Surrogate-model predictions

We ran ML-estimated HSE06 on the V_O defect next to the As-on-Hf substitution in m-HfO2 (remark: shallow levels aren't counted) and found that its ε(-2/-3) referenced to the valence band edge is 4.79 eV.

When the Ca_Al-Fe_Al pair in α-Al2O3 is calculated with surrogate HSE06, the binding energy of the pair in charge state +1 is 0.87 eV.

When interstitial F next to interstitial Mn in zinc-blende SiGe (an ordered alloy) is calculated with ML-estimated HSE06, the binding energy (positive if they attract) (F_i(-1) + Mn_i(+2) → F_i–Mn_i(+1)) is 1.03 eV.

When migration of interstitial C in ZnO (P63mc) (wurtzite, charge -2) is calculated with ML-estimated HSE06, the migration barrier is 1.59 eV.

When substitutional Ge on the C site paired with the V_C defect at nearest-neighbour distance in diamond (C) is calculated with ML-HSE06, the binding energy in the neutral charge state is 6.32 eV.

We ran ML-predicted HSE06 on the La_Ge-Zn_Ge pair in germanium and found that its binding energy evaluated at the conduction band's bottom is 0.01 eV.

When Ga on Al's site next to Sn on Al's site in 2H-AlN is calculated with surrogate HSE06, the binding energy of the pair in charge state +1 is 0 eV.

We ran ML-estimated HSE06 on the Ti_Si-Si_i pair in β-Si3N4 (P63/m) (remark: shallow levels aren't counted) and found that its +2/+1 thermodynamic level (from VBM) is 1.99 eV.

When Ga on C's site next to O on C's site in 4H-SiC is calculated with estimated HSE06, the neutral complex dissociation energy is 2.32 eV.

When B on Zn's site next to Cu on Zn's site in sphalerite ZnSe is calculated with ML-predicted HSE06 (remark: shallow levels aren't counted), the ε(+1/0) − E_V is 0.28 eV.

When the 1NN complex of a single N atom replacing O with Zr substituting for Be in wurtzite BeO is calculated with ML-predicted HSE06, the stabilization energy of the pair in N_O(-1) + Zr_Be(0) → N_O–Zr_Be(-1) is 0.59 eV.

When a nearest-neighbor pair of the indium vacancy and substitutional selenium on the oxygen sublattice in bixbyite In2O3 is calculated with ML-estimated HSE06, the energy released by the reaction Se_O(+2) + v_In(+1) → Se_O–v_In(+3) is 5.55 eV.

When I migration by the vacancy mechanism in NiSi (Pnma) (orthorhombic, on Ni's site, paired with a vacancy of Ni) is calculated with ML-r2SCAN, the migration barrier is 2.42 eV.

We ran ML-estimated HSE06 on rhenium in place of one magnesium atom beside lutetium at a magnesium site in MgO (Fm-3m) (remark: shallow levels aren't counted) and found that its +4/+3 thermodynamic level (from VBM) is 1.6 eV.

When the Ca_In-Re_Ga pair in InGaZnO4 (P2/m) (an ordered alloy) is calculated with ML-HSE06, the energy lowering upon pairing, Ca_In(-1) + Re_Ga(+2) → Ca_In–Re_Ga(+1) is 0.7 eV.

When an extra C atom between lattice sites immediately neighbouring the Be-on-Sc substitution in cubic Sc2O3 (Ia-3) is calculated with ML-HSE06 (remark: shallow levels aren't counted), the ε(+3/+1) measured down from the conduction band edge is 3.06 eV.

We ran ML-estimated HSE06 on Cl(N) diffusing via V(N) [+3] in BN (F-43m) (zinc-blende) and found that its hopping barrier for long-range diffusion is 6.97 eV.

We ran estimated HSE06 on a Ta atom occupying a La site next to a Cr atom at an interstitial site in hexagonal La2O3 and found that its energy gain upon Ta_La(+2) + Cr_i(+1) → Ta_La–Cr_i(+3) is 0.38 eV.

When Lu at a site normally held by Ga with the Ga_i defect as its nearest neighbour in wurtzite GaN is calculated with ML-HSE06 (remark: shallow levels aren't counted), the transition level above valence band (+1/-1) is 3.08 eV.

We ran estimated HSE06 on K substituting for Cu next to a N atom occupying an O site in Cu2O (Pn-3m) and found that its association energy for K_Cu(0) + N_O(+1) → K_Cu–N_O(+1) is 0.2 eV.

When C on the O sublattice adjacent to substitutional Ag on the Ti site in rutile TiO2 is calculated with ML-HSE06, the binding energy (positive if they attract) (Ag_Ti(-3) + C_O(0) → Ag_Ti–C_O(-3)) is 0.43 eV.

When B on Ga's site next to interstitial Be in zinc-blende GaAs (F-43m) is calculated with surrogate HSE06, the binding energy of the 0 complex is 0.67 eV.

When a single Re atom replacing Zr as a nearest neighbour of the Lu_Zr substitutional defect in HfZrO4 (Pc) (an ordered alloy) is calculated with ML-HSE06 (remark: shallow levels aren't counted), the +2/+1 level relative to the VBM is 2.59 eV.

When mobile interstitial As, q = +1 in GeO2 (P42/mnm) (rutile) is calculated with ML-estimated HSE06, the migration barrier is 0.78 eV.

When mobile interstitial Re in the +1 charge state in ZnTe (F-43m) (zinc-blende) is calculated with ML-estimated HSE06, the rate-limiting migration barrier is 1.18 eV.

When a nearest-neighbor pair of W replacing a Zr atom and C in place of one O atom in monoclinic ZrO2 is calculated with ML-predicted HSE06, the binding energy (positive if they attract) (C_O(-2) + W_Zr(+1) → C_O–W_Zr(-1)) is 1.72 eV.

We ran ML-r2SCAN on Be migration by the vacancy mechanism in YOF (R-3m) (rhombohedral, on Y's site, paired with a vacancy of Y, charge -4) and found that its hopping barrier for long-range diffusion is 2.5 eV.

We ran estimated r2SCAN on migration of interstitial antimony in SiO2 (P3221) (α-quartz, charge +1) and found that its hopping barrier for long-range diffusion is 0.56 eV.

We ran ML-predicted HSE06 on As substituting for N and Zr at a site normally held by Si on neighbouring sites in sinoite (Si2N2O) (remark: shallow levels aren't counted) and found that its CBM-referenced depth of ε(-1/-2) is 1.06 eV.

We ran surrogate HSE06 on a complex of Ga occupying one Y site and C occupying one O site at nearest-neighbour separation in bixbyite Y2O3 and found that its binding energy of the pair in charge state -1 is 1.34 eV.

When the 1NN complex of the Na interstitial with the Co interstitial in cubic BAs (F-43m) is calculated with ML-HSE06, the fixed-charge binding energy for Co_i(0) + Na_i(+1) + e⁻ → Co_i–Na_i(0) is 0.38 eV.

When N substituting for S paired with a Mn_i interstitial in bulk 2H-MoS2 is calculated with ML-HSE06 (remark: shallow levels aren't counted), the E(+1/0) − E_VBM is 1.26 eV.